| Compound | Symmetry | Case | Theory | Remark | Result |
|---|---|---|---|---|---|
| ZrNbB4 | P6/mmm | neutral Nb vacancy, Nb-rich | ML-DFT (r2SCAN) | - | defect formation energy 2.4 eV |
| junction between InGaP (43.75% In) and AlGaAs (18.75% Al), (001) orientation, at the in-plane lattice constant of MgS0.3125Se0.6875 | - | - | ML-HSE06+SOC | this method failed a lab check | valence-band offset (first layer minus the second layer) -0.3 eV |
| LaCu2 on SiGe(110) | - | - | ML-DFT (r2SCAN) | - | interfacial energy γ -0.7 J m-2 |
| Zr5B6 | Cmmm | (021) surface | an ML model of the study of adsorption in HSE06 (starting from r2SCAN's structures) | - | E_ads(F) from HSE06 -2.7 eV |